ML-r2SCAN gives CeTi₂O₆ (space group C2/c) a shear modulus G of 63 GPa.
ML-r2SCAN predicts that Mg7FeSi21Ni7Ge3Pd (space group P4/mmm) has a ħω_p of 3.29 eV.
ML-r2SCAN+U+rVV10 predicts that MgMnBr6 (space group P-31m) has a hole eff. mass of 1.98 m_e.
ML-HSE06 predicts that a (0 2 1)-oriented Cu₂Nb₂O₇ surface (space group C2/m) (from the bulk band edges) has an ionisation energy of 8.60 eV.